Approximate values: calculated results with some random noise added.

Turning to the InGaAs (In content 75%)/In0.125Al0.875As0.5625Sb0.4375 interface grown on Al0.5Ga0.5Sb(001), the approximate HSE06 with spin–orbit coupling Ec(In0.125Al0.875As0.5625Sb0.4375) - Ec(In0.75Ga0.25As) amounts to about 1.03 eV.
Here the upper bound for the barrier height of long-range 3-D migration for F diffusing interstitially in bulk 2H-tungsten diselenide (singly negative) (remark: r2SCAN's barrier changed by -0.10 eV from the smaller supercell to the larger, so it may not be converged in the cell's size) is given by approximate r2SCAN meta-GGA as 3.90 eV.
[approximate HSE06 hybrid DFT] The (0/2+) transition level above the valence band for In on Hf's site next to Sr on Hf's site in monoclinic HfO2 (P21/c) (remark: the host may rearrange around In_Hf–Sr_Hf(+2); the host may rearrange around In_Hf–Sr_Hf(0)) is 0.1 eV.
Question: For a defect pair of a substitutional Y impurity at the Ti site and a substitutional N impurity at the O site in anatase titanium dioxide (I41/amd, No. 141), what is the Eb (isolated defects minus complex) for neutral defects in approximate HSE06 hybrid DFT? Answer: 1.9 eV.
With exchange and correlation described by approximate r2SCAN+rVV10 with HSE06 band edges, the electron Schottky barrier for a film of Bi2Ir2O7(100) on NiSi3P4(100) (remark: this method failed a lab check: a barrier's change between two metals on one substrate) is 1.10 eV.
